Surrogate-model predictions

Interstitial In diffusion in HfO2 (Pca21) (polar orthorhombic, charge +3) was studied in estimated r2SCAN, where its diffusion barrier equals 2.15 eV.

Ca on Hf's site next to Ti on Hf's site in HfZrO4 (Pc) (an ordered alloy) was studied in surrogate HSE06, where its Fermi-level-dependent binding energy at mid-gap equals 0.23 eV.

Substitutional Cu on the Y sublattice diffusing with a Y vacancy, q = -4 in Y2O3 (bixbyite) was studied in ML-estimated r2SCAN, where its long-range migration barrier equals 2.11 eV.

Si on Ga's site next to interstitial C in wurtzite GaN was studied in ML-predicted HSE06, where its binding energy at E_F = mid-gap equals 0.07 eV.

A complex of a Br_Te substitution and rhenium on the cadmium site in zinc-blende CdTe was studied in estimated HSE06, where its binding energy (attraction positive) for Br_Te(+1) + Re_Cd(0) → Br_Te–Re_Cd(+1) equals 0.2 eV.

Within ML-predicted HSE06, carbon at an oxygen site next to an indium atom occupying a lanthanum site in hexagonal La2O3 (P-3m1) is found to have an association energy for C_O(+6) + In_La(0) → C_O–In_La(+6) of 1.06 eV.

Interstitial Cd atoms carrying total charge +2 in Ga2O3 (C2/m) (β-phase) was studied in estimated r2SCAN, where its long-range migration barrier equals 0.6 eV.

Within estimated HSE06, substitutional As on the C site and Ga substituting for Si on neighbouring sites in 4H-SiC (P63mc) (remark: shallow levels aren't counted) is found to have a +1/0 ionization level above the VBM of 0 eV.

Within ML-predicted HSE06, a complex of Al replacing a Si atom and Ca on the Si site in α-quartz SiO2 is found to have a pair binding energy for a Fermi level at the conduction band's bottom of -1.99 eV.

Within ML-HSE06, the Mg_W substitutional defect paired with N on the Se sublattice at nearest-neighbour distance in bulk 2H-WSe2 is found to have a charge-conserving binding energy for Mg_W(-2) + N_Se(-1) → Mg_W–N_Se(-3) of -0.44 eV.

Within ML-r2SCAN, I(i) in charge state +1 in bulk 2H-MoS2 is found to have a hopping barrier for long-range diffusion of 0.67 eV.

Within surrogate HSE06, a complex of a Sr_In substitution and an extra, interstitial hydrogen atom in bixbyite In2O3 (remark: shallow levels aren't counted) is found to have a +1/0 charge-state transition energy above the VBM of 0.35 eV.

Within estimated r2SCAN, Re_i^+2 in ZrO2 (tetragonal) is found to have a migration energy of 2.36 eV.

An extra H atom between lattice sites as a nearest neighbour of Ge occupying one In site in crystalline InGaZnO4, with Ga and Zn ordered in rows was studied in ML-HSE06, where its charge-conserving binding energy for Ge_In(+1) + H_i(+1) → Ge_In–H_i(+2) equals -0.18 eV.

Within estimated HSE06, the La_Si-Be_i pair in zircon, ZrSiO4 is found to have a binding energy (attraction positive) for La_Si(-1) + Be_i(+2) → La_Si–Be_i(+1) of 1.29 eV.

The Ag_In-O_P pair in zinc-blende InP was studied in estimated HSE06 (remark: shallow levels aren't counted), where its 0/-1 charge-state transition energy above the VBM equals 0.26 eV.

Within ML-HSE06, the Fe_Al-S_O pair in α-Al2O3 (remark: shallow levels aren't counted) is found to have a ε(+5/+3) − E_V of 0.28 eV.

Within surrogate HSE06, the nearest-neighbour pair of the Si_O substitutional defect and K on the Ti sublattice in anatase TiO2 is found to have a reaction energy gain for K_Ti(-3) + Si_O(+4) → K_Ti–Si_O(+1) of 2.12 eV.

K on W's site next to interstitial vanadium (V, which isn't a vacancy) in 2H-WS2 (P63/mmc) was studied in ML-estimated HSE06, where its binding energy (positive if they attract) (K_W(-1) + vanadium_i(+1) → K_W–vanadium_i(0)) equals 2.25 eV.

P on the Ga site paired with interstitial Li in zinc-blende GaSb (F-43m) was studied in estimated HSE06, where its binding energy of the pair in charge state +1 equals 0.35 eV.

Interstitial C with an interstitial Li atom as its nearest neighbour in C (Fd-3m) was studied in estimated HSE06, where its stabilization energy of the pair in C_i(-1) + Li_i(0) → C_i–Li_i(-1) equals 5.38 eV.

Within ML-predicted HSE06, one K atom in an interstitial position next to a single Y atom replacing Zn in B4 ZnO is found to have a binding energy at E_F = the conduction band's bottom of -0.45 eV.

Cl in interstitial configuration with charge +1 in rock-salt MgO was studied in ML-estimated r2SCAN, where its long-range migration barrier equals 1.38 eV.

A complex of B substituting for Ga and substitutional In on the Ga sublattice in zinc-blende GaP was studied in ML-predicted HSE06, where its binding energy (positive if they attract) (Fermi level at the conduction band's bottom) equals 0.1 eV.

Within estimated HSE06, a single Zn atom replacing B adjacent to substitutional Cl on the N site in cubic BN (remark: shallow levels aren't counted) is found to have a position of the +1/-1 level above the VBM of 5.53 eV.

Substitutional La on the Hf site adjacent to C at an interstitial site in hafnon, HfSiO4 was studied in ML-predicted HSE06, where its binding energy of the +3 complex equals 1.97 eV.

Within estimated HSE06, a single Ca atom replacing Ga as a nearest neighbour of one S atom in place of a host As atom in zinc-blende GaAs is found to have a complex binding energy with E_F at the conduction band's bottom of 0.82 eV.

Within surrogate HSE06, a complex of the O monovacancy and Ge at a site normally held by O at nearest-neighbour separation in rutile GeO2 (remark: shallow levels aren't counted) is found to have a transition level above valence band (+8/+6) of 0.17 eV.